Neural-network predictions for materials that may not exist (not simulated directly).

ML-DFT-r2SCAN run on amorphous SiO₂/HfO₂ with a mixed-oxide dipole layer (75% Ge, 25% Ga) (remark: a learned potential made the glass; this method failed a lab check; the HfO2 is largely crystalline) finished: threshold shift = -0.006 V
ML-DFT-r2SCAN run on amorphous SiO₂/HfO₂ with a mixed-oxide dipole layer (75% Sn, 25% Zr) (remark: a learned potential made the glass; this method failed a lab check; the HfO2 is largely crystalline) finished: threshold shift = -0.057 V
ML-DFT-r2SCAN run on amorphous SiO₂/HfO₂ stack with a layer of tellurium oxide (remark: a learned potential made the glass; this method failed a lab check; the HfO2 is largely crystalline) finished: threshold shift = -0.913 V
ML-DFT-r2SCAN run on amorphous SiO2/HfO2 with an oxide layer of 50% W and 50% Mo (remark: a learned potential made the glass; this method failed a lab check; the HfO2 is largely crystalline) finished: threshold shift = -0.217 V
ML-DFT-r2SCAN run on amorphous SiO₂/HfO₂ with a mixed-oxide dipole layer (75% Sr, 25% Mg) (remark: a learned potential made the glass; this method failed a lab check; the HfO2 is largely crystalline) finished: threshold shift = -1.007 V
ML-DFT-r2SCAN run on amorphous SiO₂/HfO₂ with a mixed-oxide dipole layer (75% Ti, 25% Dy) (remark: a learned potential made the glass; this method failed a lab check; the HfO2 is largely crystalline) finished: threshold shift = -0.125 V
ML-DFT-r2SCAN run on amorphous SiO2/HfO2 with an oxide layer of 75% Ti and 25% Gd (remark: a learned potential made the glass; this method failed a lab check; the HfO2 is largely crystalline) finished: threshold shift = -0.142 V
ML-DFT-r2SCAN run on a-SiO₂/a-HfO₂ interface with V–Nb oxide interlayer (cation ratio 50:50, total cation dose 10.9×10¹⁴ cm⁻²) (remark: a learned potential made the glass; this method failed a lab check; the HfO2 is largely crystalline) finished: threshold shift = -0.266 V
ML-DFT-r2SCAN run on amorphous SiO₂/HfO₂ with a mixed-oxide dipole layer (50% Al, 50% B) (remark: a learned potential made the glass; this method failed a lab check; the HfO2 is largely crystalline) finished: threshold shift = 0.027 V
ML-DFT-r2SCAN run on amorphous SiO2/HfO2 with an oxide layer of 75% Zr and 25% Dy (remark: a learned potential made the glass; this method failed a lab check; the HfO2 is largely crystalline) finished: threshold shift = -0.156 V
ML-DFT-r2SCAN run on amorphous SiO₂/HfO₂ with a mixed-oxide dipole layer (50% Ho, 50% Zr) (remark: a learned potential made the glass; this method failed a lab check; the HfO2 is largely crystalline) finished: threshold shift = -0.209 V
ML-DFT-r2SCAN run on amorphous SiO₂/HfO₂ with a mixed-oxide dipole layer (75% Ga, 25% Ho) (remark: a learned potential made the glass; this method failed a lab check; the HfO2 is largely crystalline) finished: threshold shift = -0.020 V
ML-DFT-r2SCAN run on amorphous SiO₂/HfO₂ with a mixed-oxide dipole layer (50% Al, 50% La) (remark: a learned potential made the glass; this method failed a lab check; the HfO2 is largely crystalline) finished: threshold shift = -0.351 V
ML-DFT-r2SCAN run on amorphous SiO₂/HfO₂ with a mixed-oxide dipole layer (75% Li, 25% Nb) (remark: a learned potential made the glass; this method failed a lab check; the HfO2 is largely crystalline) finished: threshold shift = -0.805 V
ML-DFT-r2SCAN run on amorphous SiO₂/HfO₂ with a mixed-oxide dipole layer (75% Ca, 25% Pb) (remark: a learned potential made the glass; this method failed a lab check; the HfO2 is largely crystalline) finished: threshold shift = -0.905 V
ML-DFT-r2SCAN run on amorphous SiO₂/HfO₂ with a mixed-oxide dipole layer (50% Lu, 50% Yb) (remark: a learned potential made the glass; this method failed a lab check; the HfO2 is largely crystalline) finished: threshold shift = -0.262 V
ML-DFT-r2SCAN run on a-SiO₂/a-HfO₂ interface with Be–Y oxide interlayer (cation ratio 50:50, total cation dose 3.6×10¹⁴ cm⁻²) (remark: a learned potential made the glass; this method failed a lab check; the HfO2 is largely crystalline) finished: threshold shift = -0.192 V
ML-DFT-r2SCAN run on amorphous SiO₂/HfO₂ with a mixed-oxide dipole layer (75% Ag, 25% Y) (remark: a learned potential made the glass; this method failed a lab check; the HfO2 is largely crystalline) finished: threshold shift = -0.892 V
ML-DFT-r2SCAN run on amorphous SiO2/HfO2 with an oxide layer of 75% Cs and 25% Gd (remark: a learned potential made the glass; this method failed a lab check; the HfO2 is largely crystalline) finished: threshold shift = -1.772 V
ML-DFT-r2SCAN run on amorphous SiO₂/HfO₂ with a mixed-oxide dipole layer (50% Ba, 50% Li) (remark: a learned potential made the glass; this method failed a lab check; the HfO2 is largely crystalline) finished: threshold shift = -1.199 V
ML-DFT-r2SCAN run on amorphous SiO₂/HfO₂ with a mixed-oxide dipole layer (75% Sc, 25% Mg) (remark: a learned potential made the glass; this method failed a lab check; the HfO2 is largely crystalline) finished: threshold shift = -0.185 V
ML-DFT-r2SCAN run on amorphous SiO₂/HfO₂ with a mixed-oxide dipole layer (75% Th, 25% Lu) (remark: a learned potential made the glass; this method failed a lab check; the HfO2 is largely crystalline) finished: threshold shift = -0.329 V
ML-DFT-r2SCAN run on amorphous SiO₂/HfO₂ with a mixed-oxide dipole layer (50% Mg, 50% Zr) (remark: a learned potential made the glass; this method failed a lab check; the HfO2 is largely crystalline) finished: threshold shift = -0.186 V
ML-DFT-r2SCAN run on a-SiO₂/a-HfO₂ interface with Ga–La oxide interlayer (cation ratio 50:50, total cation dose 3.6×10¹⁴ cm⁻²) (remark: a learned potential made the glass; this method failed a lab check; the HfO2 is largely crystalline) finished: threshold shift = -0.357 V